Compound & Symmetry & System & Theory & Result \\
\hline
C$_{14}$H$_{26}$N$_{2}$O$_{8}$ & C2, monoclinic & - & ML-HSE06 & predicted energy band gap 6.6 eV \\
C & P6$_{3}$/mmc, hexagonal & dilute Pd impurity & ML-r²SCAN+rVV10 & solution energy relative to the elemental solute 6.2 eV \\